A fitted model's guesses for real and hypothetical materials.

| Crystal | Symmetry | System | Method | Remark | Result |
|---|---|---|---|---|---|
| MgIn2MnO6 | R-3 | - | ML-r²SCAN+U shifted to the HSE06 gap | - | birefringence in the long-wavelength limit 0.090 |
| Al(111) on WO3(−101) (monoclinic tungsten trioxide structure) | - | - | ML-r²SCAN+rVV10 | this method failed a lab check | work of adhesion (capped at twice the metal surface energy) 1.06 J m⁻² |
| SnLi2F6 | P321 | - | ML-DFT (r2SCAN) | - | αe 4.6 |
| RbTlTcCl6 | P-31c | - | ML-r²SCAN+rVV10 | - | effective mass of holes in the a–b plane 8.7 m0 |
| BeMgGe2As4 | I-4 | H_i, in the growth limit that most favours this defect | ML-r²SCAN+rVV10 with HSE06 band edges | further charges may be stable | defect formation energy ΔHD,q (q = +1, EF = EV) 1.10 eV |
| Ag6AsF12 | R-3 | - | ML-DFT (r2SCAN) | - | cohesive energy per atom 3.07 eV/atom |
| BBiO3 | P2_1/m | - | ML-r²SCAN+rVV10 and r²SCAN | - | αe 2.67 |
| NpY3Na4S8 | R-3m | - | ML-DFT (r2SCAN) | - | ionic dielectric constant 8.4 |